Estimated by a model fitted to DFT

surrogate r²SCAN+rVV10 predicts that a ZrGe2(010) [Cmcm]/HfH2(101) [I4/mmm] junction has a W_sep of 2.64 J/m2.
surrogate r²SCAN+rVV10 gives Imm2 Cu2GeTe3(010) on F-43m AlSb(110) (remark: this method failed a lab check: work of separation) a W_sep of 1.1 J/m2.
surrogate r²SCAN+rVV10 gives a Sr2Nb2O7(010) [Cmc21]/AgAlS2(101) [I-42d] junction a W_sep of 0.63 J/m2.
surrogate r²SCAN+rVV10 predicts that TiAl(101) on TiN(001) (rock salt structure) (remark: this method has passed no lab check, and failed one on pairs that react) has a W_sep of 2.05 J/m2.
surrogate r²SCAN+rVV10 gives I4/mmm MoSi2(001) on Fm-3m La(111) a W_sep of 3.37 J/m2.
surrogate r²SCAN+rVV10 gives a B13C2(01-12) [R-3m]/TiAl3(112) [I4/mmm] junction a W_sep of 4.32 J/m2.
surrogate r²SCAN+rVV10 predicts that a SrPd2(111) [Fd-3m]/WN(10-10) [P-6m2] junction has a W_sep of 1.97 J/m2.
surrogate r²SCAN+rVV10 predicts that a KCl(100) [Fm-3m]/SiO2(001) [I-42d] junction has a W_sep of 0.68 J/m2.
surrogate r²SCAN+rVV10 gives an Ag2F(01-11) [P-3m1]/BaHCl(101) [P4/nmm] junction (remark: this method failed a lab check: work of separation) a W_sep of 1.13 J/m2.
surrogate r²SCAN+rVV10 gives a HfSiS(001) [P4/nmm]/ThGe(100) [Fm-3m] junction a W_sep of 0.74 J/m2.
surrogate r²SCAN+rVV10 predicts that Be(0001) on WB(110) (α-MoB structure) (remark: this method has passed no lab check, and failed one on pairs that react) has a W_sep of 3.22 J/m2.
surrogate r²SCAN+rVV10 gives a TaS3(10-2) [P21/m]/RhSi(100) [P213] junction a W_sep of 0.82 J/m2.
surrogate r²SCAN+rVV10 gives a PrMg2(110) [Fd-3m]/Cr3C2(101) [Pnma] junction a W_sep of 3.25 J/m2.
surrogate r²SCAN+rVV10 predicts that P6/mmm Li3N(10-10) on Cmc21 HfGeTe4(010) has a W_sep of 0.43 J/m2.
surrogate r²SCAN+rVV10 gives P63/mmc Be(0001) on Immm K2PtS2(011) (remark: this method failed a lab check: work of separation) a W_sep of 0.52 J/m2.
surrogate r²SCAN+rVV10 gives a ZnSe(100) [F-43m]/La2O2S(01-11) [P-3m1] junction a W_sep of 0.81 J/m2.